Machine-learning estimates for known or invented materials (not first-principles results):

| Crystal | Space group | Functional | Estimated band-gap energy [eV] |
|---|---|---|---|
| V3Fe3Sn4 | P-1 | ML-r2SCAN | 0.00 |